Estimates, from a fitted model

Eu2GeO4, ML-estimated fundamental gap: 2.50 eV (RT)
ML-estimated band gap energy of Ti₀.₈Ir₀.₂O₂ at 300 K: 1.4 eV
In Gd12SnO20, ML-estimated bandgap is 5.3 electronvolts.
OK so LiLa₂NbO₆ has an ML-estimated fundamental gap of 3.97 eV.